## Pmmn CuTe(001) on R3m BaTiO3(11-20)
ML-r²SCAN+rVV10 results
shortest distance across: 3.13 Å